crystal	symmetry	functional	bulk elastic modulus [GPa]
K₂Pb₂Ti₂O₇	P-3, no. 147	ML-r2SCAN meta-GGA	35.9
N2Pd3Co	R-3m	ML-r2SCAN meta-GGA	190
YCuZn2	P21/m	ML-r2SCAN meta-GGA	87
Ca₂NiSbO₆	C2/m, no. 12	ML-r²SCAN+U	151
Ce(GeN₂)₂	R-3, no. 148	ML-r2SCAN meta-GGA	162
ordered GaSn₀.₂₅Ge₀.₇₅F₅	P-1, no. 2	ML-r2SCAN meta-GGA	21.8
K₂AlBS₄	I-4, no. 82	ML-r2SCAN meta-GGA	38.6
Ca₇Ni₇Bi₈	I4/mmm, no. 139	ML-r2SCAN meta-GGA	57
InO(OH)	I4/m	ML-r²SCAN+rVV10	94
LaZrCu₂	P4/mmm, no. 123	ML-r2SCAN meta-GGA	83
SnZr9Se17	P3m1	ML-r2SCAN meta-GGA	25.8
NH₄CuWSe₄	P1, no. 1	ML-r2SCAN meta-GGA	17.3
TaTi5NbPd2	P1	ML-r2SCAN meta-GGA	151
Ag2MgHfO4	P2/m	ML-r2SCAN meta-GGA	128
TlSn₄S₈	P6₃/mcm, no. 193	ML-r2SCAN meta-GGA	23.7
La₈Ti₇CrIr₈	P4/mmm, no. 123	ML-r2SCAN meta-GGA	86